triclinic Cs5AgTi2O7(01-1) slab (space group P-1)
functional: ML-DFT-r2SCAN
E_surf: 0.25 J m⁻²

YRh2Al2 (space group P-1), (110) surface
functional: ML-RPBE
DFT-RPBE CO adsorption energy: -1.46 eV

cubic MgZn3(110) slab (space group Pm-3m)
functional: ML-DFT-r2SCAN
workfunction: 4.08 eV

trigonal Pd2ZrO6 (space group P-31m)
functional: ML-DFT-r2SCAN
hole eff. mass: 3.3 mₑ

a-SiO2/a-HfO2 (oxide layer: 50% Pr + 50% W)
functional: ML-DFT-r2SCAN
remark: a learned potential made the glass; this method failed a lab check; the HfO2 is largely crystalline
ΔVth: -0.383 V

rhombohedral YSc7In24S48 (space group R3)
functional: ML-r²SCANh
remark: without LO-TO splitting
highest Γ-point phonon frequency: 366 cm^-1

triclinic Zr5Al12C12 (space group P-1)
functional: ML-DFT-r2SCAN
remark: without LO-TO splitting
highest Γ-point phonon frequency: 820 cm^-1

zinc oxide (0001) with a copper(II) sulfide overlayer
functional: ML-r²SCAN with HSE06 band edges
remark: this method failed a lab check
n-type Schottky barrier height: -0.17 eV